Estimates, from a fitted model

Table. ML-estimated Debye temperature [kelvins].
SeP2 = 209
MnO4 (manganese oxide) = 238
Au5 P1 Sn1 = 131
intermetallic LuAg = 214
LaIn2Pd2 = 175
BAlBi3 = 137
BaPtAs3 = 247
Na2Mn3S (sodium manganese sulfide) = 317